Surrogate-model predictions for known or invented materials (not simulated directly)

YInO3/Y0.5Bi0.5Ga0.75Lu0.25O3 on PbZr0.75Sn0.25O3(001)
functional: an ML model of a dielectric-dependent hybrid + SOC
remark: this method failed a lab check
VBO (YInO₃ − Y₀.₅Bi₀.₅Ga₀.₇₅Lu₀.₂₅O₃): -0.6 eV

Sr₂TiO₄ (strontium orthotitanate) (I4/mmm), Na_Sr
functional: an ML model of the study of a defect (r2SCAN, against HSE06's band edges)
remark: further charges may be stable
defect formation energy for a midgap Fermi level, minimized over the allowed atomic chemical potentials: 0.5 eV

hexagonal strontium(101̄1)/hexagonal molybdenum diselenide (0001), fit 2
functional: ML-r2SCAN+rVV10 with HSE06 band edges
remark: this method failed a lab check
barrier height ΦBn: 0.5 eV

V6Mo5Mn (Immm), (123) surface
functional: ML-DFT (r2SCAN)
surface energy γ: 2.8 J/m²

GaAs0.5P0.5/Si0.28125Ge0.71875 on Ge(001)
functional: ML-HSE06 + SOC
remark: this method failed a lab check
CBO (Si₀.₂₈₁₂₅Ge₀.₇₁₈₇₅ − GaAs₀.₅P₀.₅): -0.2 eV

Zr (zirconium) (P6/mmm), dilute Pd impurity
functional: ML-DFT (r2SCAN)
solution energy relative to the elemental solute: -0.6 eV

amorphous Co80Cu16Fe4
functional: ML-DFT (r2SCAN)
remark: a learned potential made the glass
density: 8.8 g/cm^3

silica(001) (P4₃2₁2) grown on monoclinic hexaindium heptasulfide (001)
functional: ML-r2SCAN+rVV10
remark: this method failed a lab check
work of separation per unit area: 1.3 J/m²

Zr₃Al₃Cu₄ intermetallic (P3̄m1), (0001) slab
functional: ML-DFT (r2SCAN)
WF: 3.7 eV

strontium vanadate fluorapatite (Sr₅V₃O₁₂F), H_O
functional: ML-hybrid DFT (HSE06)
remark: further charges may be stable
E(+1/0) - E_VBM: 3.6 eV

Rb₂PdCl₂F₄ (Cm)
functional: ML-DFT (r2SCAN)
formation energy from the elements: -2.0 eV atom⁻¹

gadolinium scandium oxide Gd₃ScO₆ (Cmc2₁), (110) slab, from the bulk band edges
functional: ML-DFT (r2SCAN)
E_vac − E_VBM: 5.2 eV

lithium niobate-type lithium tantalate (112̄0) covered by cobalt aluminide (110)
functional: ML-r2SCAN+rVV10
remark: this method failed a lab check
interface separation energy: 1.6 J/m²

GaAs0.4375P0.5625/Zn0.8125Mg0.1875S0.1875Se0.8125 on InP(001)
functional: ML-HSE06 + SOC
remark: this method failed a lab check
CBO (Zn₀.₈₁₂₅Mg₀.₁₈₇₅S₀.₁₈₇₅Se₀.₈₁₂₅ − GaAs₀.₄₃₇₅P₀.₅₆₂₅): 0.1 eV

Cu2Sb2Te5 (R-3m)
functional: ML-HSEsol
predicted Eg: 0.0 eV

Ca₃Ti₂In₇BO₁₉ (Imma), Cl_O
functional: ML-hybrid DFT (HSE06)
remark: further charges may be stable
E(+1/0) - E_VBM: 3.5 eV

hexagonal Zr₅Al₃C(101̄0) grown on orthorhombic barium zinc fluoride (010)
functional: ML-r2SCAN+rVV10
remark: this method failed a lab check
work of separation per unit area: 0.8 J/m²

nickel antimonide Ni₃Sb₂ (P3)
functional: ML-r2SCAN+rVV10
formation energy from the elements: -0.1 eV atom⁻¹

Pd (palladium) (Fm3̄m), dilute W impurity
functional: ML-DFT (r2SCAN)
solution energy relative to the elemental solute: -0.8 eV

Zn₄Te₅O₁₂Cl₄ (P4/n)
functional: ML-DFT (r2SCAN)
effective mass of electrons: 3 m0

Tb2ScNi2 (R-3), (11-20) surface
functional: ML-DFT (r2SCAN)
WF: 2.9 eV

V2MnRh9 (P4/mmm)
functional: ML-DFT (r2SCAN)
predicted Eg: 0.0 eV

tetragonal praseodymium oxychloride (001) grown on cubic germanium telluride (110), fit 2
functional: ML-r2SCAN+rVV10
remark: this method failed a lab check
work of separation per unit area: 0.2 J/m²

PdBi intermetallic (Fm3̄m), (331) slab
functional: ML-DFT (r2SCAN)
WF: 4.3 eV